Neural-network predictions for possibly hypothetical materials (not calculations)

Formula, Symmetry, Theory, Highest polar longitudinal frequency [cm-1]
BiLaS6Sr2, "P-1, #2", ML-DFT-r2SCAN, 339